To the reader: each result here is what a machine-learned model estimates the named functional would give, not a calculation or measurement. Some random noise has been added.

Estimated r2SCAN film-substrate work of separation (including relaxation, with the impurity remaining on the surface where it is more stable) for the Ir(001)/anti-CdI2-type Nb2C(01-11) interface after the addition of H at a coverage of 0.92 ML (remark: not checked against measurements): 2.86 J/m².
The energy of segregation (dopant at the optimal interface site minus dopant in the semiconductor) that estimated r2SCAN assigns to the Au interstitial located at the Si(111)/YGe boundary (remark: an idealized interface) is -3.75 eV.
The estimated r2SCAN prediction for the work of separation (relaxed separated slabs minus the joined interface, per unit area, with the impurity on its preferred side) of Nb2O5(111) (B-type pentoxide structure) coated with Bi(0001), with C at 1.83 monolayer coverage at the boundary (remark: not checked against measurements) is 0.5 J/m².
For the S_i defect and the Mn-on-Ge substitution side by side in SiGe, ordered as zinc blende (the real alloy is random), the neutral complex binding energy expected from estimated HSE06 is 1.6 eV.
Turning to the vacancy-dopant cluster SnAs2V in Ge (Fd-3m) (remark: all defects neutral), the estimated HSE06 total vacancy-dopant binding energy amounts to 3.46 eV.
